Estimates for ideal, clean interfaces

Formula  Method  Remark  Result
tetragonal TlInSe2(100) covered by orthorhombic Ba2ZnBi2(110)  ML-predicted r²SCAN+rVV10  -  work of separation per unit area 0.6 J/m²
P-62m Pd2Ge(11-21) on P4/mmm PdHg(101)  ML-predicted r²SCAN+rVV10  -  work of separation per unit area 2.5 J/m²
Pm-3m ThRh3(100) on Cmmm Nb5B6(010)  ML-predicted r²SCAN+rVV10  -  work of separation per unit area 5.9 J/m²
cubic YB12(110) covered by trigonal Ti2O(0001)  ML-predicted r²SCAN+rVV10  -  work of separation per unit area 6.1 J/m²
I222 Ag2BaSnS4(010) on R-3m NaErS2(0001)  ML-predicted r²SCAN+rVV10  -  work of separation per unit area 0.3 J/m²
R-3m RbTbS2(10-11) on P42/mnm SnO2(100)  ML-predicted r²SCAN+rVV10  -  work of separation per unit area 0.5 J/m²
Fd-3m YPt2(110) on I4/m Nb5Te4(110)  ML-predicted r²SCAN+rVV10  -  work of separation per unit area 1.7 J/m²
hexagonal InGaO3(10-10) covered by rhombohedral RbDyO2(0001)  ML-predicted r²SCAN+rVV10  -  work of separation per unit area 0.7 J/m²
β-SiB3(100) covered by cubic Ti2C(100)  ML-predicted r²SCAN+rVV10  this method failed a lab check: work of separation  work of separation per unit area 4.1 J/m²
columbite-type CaNb2O6(010) covered by cubic Rb2PbCl6(110)  ML-predicted r²SCAN+rVV10  -  work of separation per unit area 0.3 J/m²
TiO2(001) (anatase structure) with a Cu3Au(111) overlayer  ML-predicted r²SCAN+rVV10  this method failed a lab check: a work of adhesion's change between two substrates  interface separation energy 1 J/m²
Pm-3m PrMg(100) on Pm-3m SmRh(100)  ML-predicted r²SCAN+rVV10  -  work of separation per unit area 3.1 J/m²
trigonal CaMg2N2(10-11) covered by tetragonal PtS(101)  ML-predicted r²SCAN+rVV10  -  work of separation per unit area 1.3 J/m²
trigonal SrMg2Sb2(10-11) covered by fcc Cu(111)  ML-predicted r²SCAN+rVV10  this method failed a lab check: work of separation  work of separation per unit area 1.4 J/m²
trigonal HfSe2(0001) covered by face-centered cubic Rh(100)  ML-predicted r²SCAN+rVV10  this method failed a lab check: work of separation  work of separation per unit area 1.5 J/m²
P213 RuSi(110) on Fm-3m AgCl(100)  ML-predicted r²SCAN+rVV10  -  work of separation per unit area 1.2 J/m²
SrF2(111) (fluorite type) with a TiN(001) overlayer  ML-predicted r²SCAN+rVV10  this method failed a lab check: a work of adhesion's change between two substrates  interface separation energy 0.5 J/m²
trigonal Ac2O3(0001) covered by rhombohedral RbHoSe2(0001)  ML-predicted r²SCAN+rVV10  -  work of separation per unit area 0.2 J/m²
orthorhombic ZnSiN2(010) covered by hexagonal close-packed Os(10-10)  ML-predicted r²SCAN+rVV10  this method failed a lab check: work of separation  work of separation per unit area 2.5 J/m²
sillenite-type Bi12SiO20(110) covered by L12 Ni3Si(110)  ML-predicted r²SCAN+rVV10  this method failed a lab check: work of separation  work of separation per unit area 1.9 J/m²
cubic NaF(100) covered by tetragonal Fe2B(001)  ML-predicted r²SCAN+rVV10  this method failed a lab check: work of separation  work of separation per unit area 0.3 J/m²
orthorhombic PtGe(001) covered by hexagonal PtSn(10-11)  ML-predicted r²SCAN+rVV10  -  work of separation per unit area 2.3 J/m²
trigonal SiO2(10-11) covered by cubic CoAl(110)  ML-predicted r²SCAN+rVV10  this method failed a lab check: work of separation  work of separation per unit area 2.3 J/m²
tetragonal ZnCN2(110) covered by cubic C(111)  ML-predicted r²SCAN+rVV10  -  work of separation per unit area 1.6 J/m²